# Values estimated by a neural network for materials that may not exist

## Y in Ag at 750 K
ML-r2SCAN results
ΔG_seg at grain boundaries: -0.38 eV